Machine-learning estimates (not first-principles results)

With ML-r2SCAN, we obtain for amorphous C62Ge28H10 at 2.984 g/cm³ (remark: a learned potential made the glass) a low-frequency dielectric constant of 14.1.
With ML-r2SCAN, we obtain for melt-quenched amorphous Zr0.43Al0.29La0.28O1.715 (remark: a learned potential made the glass) a low-frequency dielectric constant of 20.1.
With ML-r2SCAN, we obtain for amorphous In53Ga37Mg10 oxide (remark: a learned potential made the glass) a low-frequency dielectric constant of 14.0.
Calculations on melt-quenched amorphous Si0.82Li0.11Ca0.07O1.765 with ML-r2SCAN (remark: a learned potential made the glass) yield a low-frequency dielectric constant of 4.91.
Calculations on melt-quenched amorphous Sn0.75Al0.14Lu0.07In0.04O1.875 with ML-r2SCAN (remark: a learned potential made the glass) yield a low-frequency dielectric constant of 14.1.
Calculations on amorphous Sn63Zn24Ge13 oxide with ML-r2SCAN (remark: a learned potential made the glass) yield a low-frequency dielectric constant of 13.9.
Calculations on melt-quenched amorphous In0.52Ga0.26Na0.22O1.28 with ML-r2SCAN (remark: a learned potential made the glass) yield a low-frequency dielectric constant of 13.2.
With ML-r2SCAN, we obtain for melt-quenched amorphous Zr0.59Ti0.28Al0.13O1.935 (remark: a learned potential made the glass) a low-frequency dielectric constant of 22.9.
With ML-r2SCAN, we obtain for melt-quenched amorphous In0.61Zn0.16Sn0.12Ga0.11O1.48 (remark: a learned potential made the glass) a low-frequency dielectric constant of 15.3.
Calculations on amorphous La58Se42 oxide with ML-r2SCAN (remark: a learned potential made the glass) yield a low-frequency dielectric constant of 16.1.
With ML-r2SCAN, we obtain for melt-quenched amorphous Al0.62Zr0.21Si0.17O1.69 (remark: a learned potential made the glass) a low-frequency dielectric constant of 10.2.
Calculations on melt-quenched amorphous Sn0.41In0.24Zr0.2Zn0.15O1.73 with ML-r2SCAN (remark: a learned potential made the glass) yield a low-frequency dielectric constant of 16.6.